Task: estimate the ML-r2SCAN with HSE06's shift result for a-Zr0.63La0.31Sr0.06O1.785 (remark: a learned potential made the glass; this method failed a lab check).
Answer: refractive index at 633 nm 2.108

Q: What does ML-r2SCAN with HSE06's shift give for a-Zn0.66La0.16Si0.09Ge0.09O1.26 (remark: a learned potential made the glass; this method failed a lab check)?
A: The refractive index at 633 nm is 1.936.

Q: What does ML-r2SCAN with HSE06's shift give for a-Ta0.41Si0.35Te0.14Al0.1O2.155 (remark: a learned potential made the glass; this method failed a lab check)?
A: The refractive index at 633 nm is 1.825.

Task: estimate the ML-r2SCAN with HSE06's shift result for a-Si0.89Hf0.11O2 (remark: a learned potential made the glass; this method failed a lab check).
Answer: refractive index at 633 nm 1.518

Q: What does ML-r2SCAN with HSE06's shift give for a-Mg0.42Sn0.35Zn0.23O1.35 (remark: a learned potential made the glass; this method failed a lab check)?
A: The refractive index at 633 nm is 1.933.

Task: estimate the ML-r2SCAN with HSE06's shift result for a-Sr0.42Ta0.39W0.19O1.965 (remark: a learned potential made the glass; this method failed a lab check).
Answer: refractive index at 633 nm 1.890

Q: What does ML-r2SCAN with HSE06's shift give for amorphous Bi32Nb27Zr23Ge18 oxide (remark: a learned potential made the glass; this method failed a lab check)?
A: The refractive index at 633 nm is 2.181.

Task: estimate the ML-r2SCAN with HSE06's shift result for amorphous aluminum hafnium silicon zirconium oxynitride (Hf/(Al+Hf+Si+Zr) = 0.34, Si/(Al+Hf+Si+Zr) = 0.22, Zr/(Al+Hf+Si+Zr) = 0.09, N/(N+O) = 0.19) (remark: a learned potential made the glass; this method failed a lab check).
Answer: refractive index at 633 nm 1.962